Within ML-r²SCAN, tetragonal Sn3CoRh2 (space group P4/mmm) is found to have an interband ε2 averaged over 800–2500 nm of 29. Within ML-r²SCAN, triclinic CsRbPdGe2 (space group P-1) is found to have an interband ε2 averaged over 800–2500 nm of 10. tetragonal RuIr4Ga5 (space group P4/mmm) was studied in ML-r²SCAN, where its interband ε2 averaged over 800–2500 nm equals 23. Within ML-r²SCAN, orthorhombic HoCu5As2 (space group Immm) is found to have an interband ε2 averaged over 800–2500 nm of 25. Within ML-r²SCAN, LaNiPtAl2 (space group P4/nmm) is found to have an interband ε2 averaged over 800–2500 nm of 40. Within ML-r²SCAN, orthorhombic ordered SrGa0.5Al0.5 (space group Amm2) is found to have an interband ε2 averaged over 800–2500 nm of 17. Within ML-r2SCAN+rVV10, monoclinic La4AsTe4 (space group C2/m) is found to have an interband ε2 averaged over 800–2500 nm of 1. Zn12As7Te2 (space group P1) was studied in ML-r²SCAN, where its interband ε2 averaged over 800–2500 nm equals 6. Within ML-r²SCAN, tetragonal Pd2TaGa (space group P4/mmm) is found to have an interband ε2 averaged over 800–2500 nm of 30. Within ML-r²SCAN, cubic LiIrZn2 (space group Fm-3m) is found to have an interband ε2 averaged over 800–2500 nm of 31. La2Pd4ZnSn (space group R-3m) was studied in ML-r²SCAN, where its interband ε2 averaged over 800–2500 nm equals 32. Within ML-r²SCAN, cubic Ti7Nb2N9 (space group Fm-3m) is found to have an interband ε2 averaged over 800–2500 nm of 25. Ru5RhGe6 (space group Immm) was studied in ML-r²SCAN, where its interband ε2 averaged over 800–2500 nm equals 16. Within ML-r²SCAN, HfTaMo6 (space group Amm2) is found to have an interband ε2 averaged over 800–2500 nm of 43. trigonal Zr2SiTe9Rh3 (space group P-3m1) was studied in ML-r2SCAN+rVV10, where its interband ε2 averaged over 800–2500 nm equals 17. Within ML-r2SCAN+rVV10, GePRh2Au2 (space group C2) is found to have an interband ε2 averaged over 800–2500 nm of 26.